Machine-learning estimates, not calculations

{"formula": "Ta2Si (101) (I4/mcm) covered by LaGa2 (10-11) (P6/mmm)", "xc": "estimated r²SCAN+rVV10", "ideal work of separation [J/m²]": 2.81}